We used a machine-learned model to estimate what the named method would give for every value below; these are not calculations or measurements. Some random noise has been added.

If you need the defect-pair binding energy for S at an interstitial site directly beside one vanadium atom in place of a host C atom in C (Fd-3m) (remark: all defects neutral), ML-HSE06 gives about 8.0 eV.
The table lists the ML-HSE06 binding energy (cost of moving the two defects far apart, all species neutral) for the 1NN complex of one F atom in place of a host S atom with Co occupying one Zn site in ZnS as 1.07 eV.
The predicted binding energy (cost of moving the two defects far apart, all species neutral) for In0.5Ga0.5As, with In and Ga in alternate (001) planes (the real alloy is mostly random) containing interstitial Al and the Co_i defect as nearest neighbours, using ML-HSE06, is about 0.9 eV.
With the ML-HSE06 functional, the pair stabilization energy (energy saved by combining two neutral defects into a neutral complex) for one Mg atom in place of a host Ca atom and W at an interstitial site on neighbouring sites in fluorite CaF2 works out to 1.40 eV.
ML-HSE06 predicts the neutral-pair binding energy for the Al interstitial and the Si-on-Ga substitution in adjacent positions in the wurtzite GaN lattice to be 0.0 eV.
For the neutral-pair binding energy for one Cl atom in an interstitial position next to Sb substituting for Al in α-Al2O3, the ML-HSE06 value is 6.11 eV.
